Rough figures, taken from calculations and perturbed at random

Q: What does approximate HSE06 give for Ba on Hf's site next to Sn on Hf's site in monoclinic HfO2 (space group P21/c) (remark: the host may rearrange around Ba_Hf–Sn_Hf(+1); a lower state of Ba_Hf–Sn_Hf(+1) may be missing; the host may rearrange around Ba_Hf–Sn_Hf(0))?
A: The transition level above valence band (+1/0) is 0.61 eV.

Task: estimate the approximate HSE06 result for the interstitial Zn atom in the 0 charge state in BN (space group P63/mmc) (hexagonal).
Answer: migration barrier (within the (0 0 1) plane) 0.33 eV

Q: What does approximate HSE06 give for As substituting for Ga paired with a Cu_Ga substitution in zinc-blende GaAs (space group F-43m) (remark: at or just beyond a band edge in HSE06)?
A: The transition level above valence band (-1/-2) is 1.99 eV.

Q: What does approximate HSE06 give for substitutional C on the O site as a nearest neighbour of substitutional Si on the Hf site in HfZrO4 (space group Pc) (an ordered alloy)?
A: The transition level below conduction band (+2/+1) is 2.57 eV.

Task: estimate the approximate HSE06 result for the Mg_Ga-V_P complex in zinc-blende GaP (space group F-43m).
Answer: +2/0 thermodynamic level (from VBM) -0.35 eV

Q: What does approximate HSE06 give for Mg on Al's site next to Zn on Al's site in α-Al2O3?
A: The binding energy, neutral complex from neutral partners is 0.07 eV.

Q: What does approximate r2SCAN give for substitutional La on the Zr sublattice diffusing with a Zr vacancy in the -5 charge state in ZrO2 (tetragonal) (remark: r2SCAN's barrier changed by -3.96 eV from the smaller supercell to the larger, so it may not be converged in the cell's size; With this defect the whole of the smaller supercell can distort from the tetragonal structure, and fall in r2SCAN by 1.0 eV; The lowest form's or the saddle's largest moves, in the smaller cell and then in HSE06, add up to over 0.8 Å, so HSE06's value is less sure)?
A: The migration barrier (in all three dimensions) is 3.53 eV.

Task: estimate the approximate HSE06 result for As replacing a C atom next to O replacing a C atom in diamond.
Answer: binding energy (positive if they attract) (As_C(+1) + O_C(0) → As_C–O_C(+1)) 1.28 eV